All values below are estimates from a machine-learned model of what the named method would give, not calculations or measurements. Some random noise has been added.

For an O–Pt defect pair (Oᵢ–Ptᵢ) in cassiterite (O₂Sn), the surrogate HSE06 binding energy (positive if they attract) (between neutral defects) is 2.0 eV.
We consider a close sulfur Frenkel pair (S_i–V_S) in cubic ZnS, for which the surrogate HSE06 pairing energy (neutral defects, energy cost of separating the pair) is 6.97 eV.
The surrogate r2SCAN result for the relaxed interfacial work of separation of Ir(111) on KCl(001) (rock salt type) with an amount of hydrogen equivalent to 0.60 ML trapped beneath the film (remark: not checked against measurements) is about 0.01 J m⁻².
With exchange and correlation described by surrogate HSE06, the pair binding energy (energy cost of separating the pair) for neutral pair from neutral constituents for the vanadium interstitial adjacent to an iron-on-silicon substitution in zinc-blende SiGe (modeled as an ordered alloy) is 2.77 eV.
With the surrogate HSE06 functional, the binding energy (positive if they attract) (between neutral defects) for a defect pair of a Re-on-In substitution and a Nb interstitial in InP works out to 1.57 eV.
Evaluating the pair binding energy (neutral defects, energy cost of separating the pair) for a P substitutional paired with a Mo substitutional (PGe–MoGe) in diamond-cubic Ge (#227) with surrogate HSE06 gives about 1.93 eV.
The table lists the surrogate HSE06 binding energy (positive if they attract) (between neutral defects) for a vacancy of O next to Cr on La's site in rhombohedral LaAlO3 (R-3c) as 0.9 eV.
For reference, the surrogate r2SCAN energy of segregation (dopant at the optimal interface site minus dopant in the semiconductor) for one molybdenum atom in an interstitial position in the interfacial region of Er/SiGe(001) (remark: an idealized interface) is -2.28 eV.
When a vacant Se site and the arsenic-on-W substitution on neighbouring sites in 1L WSe2 is treated with surrogate HSE06, the binding energy (energy released when two neutral defects form a neutral pair) is 1.91 eV.
Property: binding energy (neutral defects, positive = bound); system: an As–Ag defect pair (As_Si–Ag_i) in alpha-quartz silicon(IV) oxide; surrogate HSE06 value: about 1.4 eV.
If surrogate HSE06 is used for the Pd_Si–Re_Si center in zinc-blende SiGe (ordered mixed crystal), the resulting binding energy Eb (neutral defects, positive if bound) is 0.8 eV.
Note that the surrogate HSE06 binding energy (positive if they attract) (between neutral defects) for a substitutional P dopant adjacent to a substitutional Mo dopant in Si is 1.7 eV.
The value we adopt for the surrogate HSE06 binding energy E_b (energy cost of separating the pair) for neutral defects of the tellurium–antimony complex (Te_O–Sb_O) in rutile (titanium dioxide) is about -0.1 eV.
The binding energy (positive if they attract) (between neutral defects) obtained with surrogate HSE06 for Li on Ge's site next to interstitial Fe in diamond-cubic Ge (Fd-3m) is about 1.90 eV.
Property: trapping energy (energy released when the neutral cluster binds one more neutral interstitial); system: the complex formed when one aluminum atom in an interstitial position joins the vacancy-dopant cluster Si3V in Ge; surrogate HSE06 value: about 5.5 eV.
